Estimates, from a fitted model

ML-estimated fundamental band gap [eV]:
Pt3In6S10I: 1.64
BaEu2CuO5 (barium europium copper oxide): 2.03
ordered SrCaB2O5: 6.26
CuKGeSe3: 1.52
monoclinic CaGe2Hf0.9O7Zr0.1 [C2, #5]: 5.41
Eu0.28Ba0.72Te (europium barium telluride): 2.29
Mo2OBr2: 1.82
S0.03Eu0.97Cd2Sb2 [P-3m1]: 0.52
CoAsO: 0.94
Tl3S4Cl: 1.96
Ag0.25Na0.75Cl: 4.87
SrY2ZnO5 (strontium yttrium zinc oxide): 4.78
CsNaMoO4 (cesium sodium molybdenum oxide): 4.43
Ca3GdRhO6: 2.60
Ba5Tb5O14: 4.59
Zn2GeSe4: 2.11